| Compound | Method | Remark | Formation energy [eV/atom] |
|---|---|---|---|
| amorphous 45.5Al2O3-37.4SiO2-17.1Sc2O3 (mol%) | ML-r²SCAN | a learned potential made the glass | -3.2 |